A fitted model's guesses for real and hypothetical materials (not first-principles results)

[ML-r2SCAN] amorphous Ta0.33Ir0.06B0.61 (remark: a learned potential made the glass): mass density = 12.27 g/cm³
[ML-HSE06] Al2O7Os2 in C2/c, monoclinic, neutral O vacancy, O-rich chemical potentials: formation enthalpy = 3.94 eV
[ML-r2SCAN] amorphous silicon strontium oxynitride (Sr/(Si+Sr) = 0.39, N/(N+O) = 0.17) (remark: a learned potential made the glass): ΔE_form = -2.76 eV atom⁻¹
[ML-RPBE] PtScTe in P213, cubic, (100)-oriented surface: RPBE adsorption energy of OH = -1.01 eV
[ML-HSE06] vacancy-ordered double perovskite cesium hexachlorotitanate: estimated band gap Eg = 3.63 eV
[ML-r2SCAN] AlNi2Pd7Ru2Sc8 in Pnnm, orthorhombic: room-temperature resistivity = 17.4 uOhm cm
[ML-r2SCAN+rVV10 with HSE06 band edges] V(110)/Li3PO4(110) (lithiophosphate structure): n-type SBH = 3.49 eV
[an ML model of a dielectric-dependent hybrid+SOC] Pb0.5Sr0.5HfO3/NaNbO3 heterostructure, pseudomorphic on LaInO3(001) (remark: this method failed a lab check): conduction-band offset (NaNbO3 minus Sr0.5Pb0.5HfO3) = -1.94 eV
[ML-GW (G₀W₀@HSE06)] Hf3In2O7 in Fm-3m, cubic: estimated band gap Eg = 2.33 eV
[ML-r2SCAN+rVV10] Ce2Pu2Sb2SBr3 in Cm: estimated band gap Eg = 0.00 eV
[ML-r2SCAN with HSE06 band edges] AuIn2 on Si(001) (remark: this method failed a lab check): n-type SBH = 0.67 eV
[ML-HSE06] InK2SbSe4 in P2/m, monoclinic: estimated band gap Eg = 1.17 eV
[ML-r2SCAN+rVV10] CuZn(110)/CdF2(110) (fluorite structure) (remark: this method failed a lab check): work of separation W_sep = 1.06 J/m²
[ML-r2SCAN] crystalline AlVN2/a-ZrO2 interface, interfacial oxygen 2 nm⁻² (remark: a learned potential made the glass): unrelaxed work of adhesion = 3.84 J/m²
[ML-r2SCAN] AsBrSrZn in P4/nmm, tetragonal, 300 K: isotopically pure lattice thermal conductivity = 2.24 W/(m K)
[ML-r2SCAN+rVV10] CrK10N4O8S2 in P-1, triclinic: enthalpy of formation = -1.41 eV atom⁻¹